(100)-oriented MnB surface in I41/amd, tetragonal | ML-RPBE | adsorption energy of OH by RPBE: -0.5 eV
(10-14)-oriented V4TiS4 surface in R-3m, rhombohedral | ML-RPBE | adsorption energy of H by RPBE: 0.0 eV
(100)-oriented Nb3Sb surface in Pm-3n, cubic | an ML model of the study of adsorption in HSE06 (starting from r2SCAN's structures) | adsorption energy of S by HSE06: -3.2 eV
(010)-oriented TaTi5C5 surface in C2/m, monoclinic | ML-DFT-r2SCAN | adsorption energy of H by r2SCAN: -1.1 eV